Neural-network predictions for materials that may not exist (not first-principles results):

Q: What does ML-DD-RSH-CAM give for F on Se's site in Mo2SeS3 (space group P3m1) (remark: further charges may be stable)?
A: The (+1/0) CTL above the VBM is 0.61 eV.

Task: estimate the ML-DD-RSH-CAM result for an interstitial hydrogen atom (H_i) in YF3 (space group No. 165) (remark: further charges may be stable).
Answer: (+1/0) CTL above the VBM 8.07 eV

Task: estimate the ML-r2SCAN with HSE06 band edges result for an interstitial lithium atom (Li_i) in Be2C (space group No. 225) (remark: further charges may be stable).
Answer: (+1/0) CTL above the VBM 1.87 eV

Task: estimate the ML-r2SCAN with HSE06 band edges result for W on Ta's site in Bi7Ta3O18 (space group P1) (remark: further charges may be stable).
Answer: (+1/0) CTL above the VBM 2.78 eV

Task: estimate the ML-DD-RSH-CAM result for niobium on the titanium site (Nb_Ti) in Sr2Ti3O8 (space group No. 12) (remark: further charges may be stable).
Answer: (+1/0) CTL above the VBM 4.51 eV

Task: estimate the ML-r2SCAN+rVV10 with HSE06 band edges result for a lanthanum interstitial (La_i) in CaLaAgTeSe2 (space group No. 63) (remark: further charges may be stable).
Answer: (+1/0) CTL above the VBM 1.69 eV

Task: estimate the ML-HSE result for scandium on the aluminum site (Sc_Al) in AlSb (space group No. 186) (remark: further charges may be stable).
Answer: (+1/0) CTL above the VBM 0.01 eV

Q: What does ML-r2SCAN with HSE06 band edges give for titanium on the gallium site (Ti_Ga) in FeGa3 (space group No. 136) (remark: further charges may be stable)?
A: The (+1/0) CTL above the VBM is 0.69 eV.